Q: What does ML-r2SCAN meta-GGA give for La₁₈Al₂In₄Au₃ (space group P6̄2m)?
A: The formation energy from the elements is -0.5 eV atom⁻¹.

Task: estimate the ML-r2SCAN meta-GGA result for SrGeBi₂ (space group P4/mmm).
Answer: formation energy from the elements -0.3 eV atom⁻¹

Q: What does ML-r²SCAN+rVV10 give for SnAu₁₁ (space group P3m1)?
A: The formation energy from the elements is 0.0 eV atom⁻¹.

Q: What does ML-r2SCAN meta-GGA give for HfTiSi₂ (space group Pmc2₁)?
A: The formation energy from the elements is -0.8 eV atom⁻¹.